- Sc$_5$Rh$_6$Zn (No. 71): ML-r2SCAN plasma energy ħω_p 4.10 eV
- Cs$_2$Ni$_4$SiSb (No. 123): ML-r2SCAN, quasi-harmonic to first order average linear CTE at 300 K (r2SCAN) 19.1 10⁻⁶/K
- hexagonal Cr$_2$AlC (0001) on orthorhombic Ta$_3$N$_5$ (001): ML-r2SCAN+rVV10 with HSE06 band edges (remark: this method failed a lab check) electron Schottky barrier 0.10 eV
- amorphous Ti49B30Co21: ML-r2SCAN (remark: a learned potential made the glass) density 5.52 g/cc
- MgTa$_3$S$_6$ (No. 182), (0001) surface: ML-r2SCAN E$_{surf}$ 0.63 J/m2
- NiBr$_2$ (No. 166), Ni hopping between interstitial positions, ion charge: 2, path: the easiest: ML-r2SCAN+U+rVV10 on a learned potential's paths E$_m$ 1.11 eV
- sillenite Bi$_{12}$ZrO$_{20}$, Zr vacancy (VZr), in the growth that favours it most: ML-r2SCAN with HSE06 band edges (remark: further charges may be stable) defect formation energy E^f for a mid-gap Fermi level 1.35 eV
- Mn$_2$Al$_3$V$_6$Fe$_4$Ir$_{27}$ (No. 164): ML-r2SCAN estimated bandgap 0.00 eV